Surrogate-model predictions

Task: estimate the ML-predicted HSE06 result for the B-on-Hf substitution as a nearest neighbour of the Si-on-Hf substitution in monoclinic HfO2.
Answer: binding energy at E_F = the conduction band's bottom -0.05 eV

Q: What does estimated DFT-HSE06 give for an interstitial H atom next to an interstitial vanadium atom in Si-I?
A: The binding energy of the complex (> 0 is attractive) for neutral pair from neutral constituents is 2.19 eV.

Task: estimate the ML-HSE06 result for C at a site normally held by Ga immediately neighbouring Li at a site normally held by Ga in β-Ga2O3.
Answer: complex binding energy with E_F at the host's own trapped hole's level 0.8 eV

Task: estimate the ML-estimated HSE06 result for the P_C-Zn_Si complex in β-SiC.
Answer: binding energy of the complex formed via P_C(+1) + Zn_Si(-2) → P_C–Zn_Si(-1) 1.36 eV

Q: What does ML-estimated HSE06 give for La on Al's site next to Nb on Al's site in alpha-Al2O3 [R-3c]?
A: The binding energy (positive if they attract) (between neutral defects) is 0.35 eV.